Properties predicted by machine learning for materials that may not exist

La2BeO4 (P21/c)
functional: ML-r²SCAN
remark: without LO-TO splitting
highest optical phonon frequency at Γ: 818 cm⁻¹

PtRh$_2$Er(201) (P4/mmm, #123)
functional: ML-GGA-PBEsol
WF: 4.2 eV

Mg2(O2)Cl2 (P-3m1)
functional: ML-r²SCAN
static dielectric constant: 5.5

Sn$_2$Ni$_2$Zr (P4/nmm, #129)
functional: ML-r²SCAN
free-carrier plasma frequency: 3.7 eV

PtIn$_2$ contact on H-terminated diamond(111)
functional: ML-r2SCAN with HSE06 band edges
remark: this method failed a lab check
n-type SBH: 4.8 eV

lanthanum arsenide (LaAs) (P$\bar{6}$m2, #187), (11$\bar{2}$1) slab
functional: ML-r²SCAN
surface energy γ: 0.9 J m-2

Cmc21 MoP2(021) on P4/nmm TaMoN(001), fit 2
functional: ML-r2SCAN+rVV10
remark: this method failed a lab check
work of interfacial separation: 1.8 J m-2

amorphous Si58Mg29B13 oxide
functional: ML-r²SCAN
remark: a learned potential made the glass
dielectric constant κ (static): 5.4

germanium/a-Si$_{0.9}$P$_{0.1}$O$_{2.05}$ interface
functional: ML-r2SCAN with hybrid band edges
remark: a learned potential made the glass; this method failed a lab check
CBM of the insulator relative to the semiconductor: 4.4 eV

SrAs6S11 (Cc)
functional: ML-r2SCAN+rVV10
remark: without LO-TO splitting
highest optical phonon frequency at Γ: 425 cm⁻¹

Zr$_2$As$_2$Te (I2$_1$3, #199)
functional: ML-r2SCAN+rVV10
predicted bandgap: 0.0 eV

R-3m Ti5Al2C3(0001) on R-3m AgScO2(0001)
functional: ML-r2SCAN+rVV10
remark: this method failed a lab check
work of interfacial separation: 2.6 J m-2